Estimated by a model fitted to DFT

a film of IrGe(011) on rhombohedral InSe(0001) was studied in estimated r2SCAN+rVV10 (remark: this method failed a lab check: work of separation), where its work of separation equals 0.48 J/m^2.
Within estimated r2SCAN+rVV10, a film of FeNi(001) on PtIn$_{2}$(111) is found to have a work of separation of 2.48 J/m^2.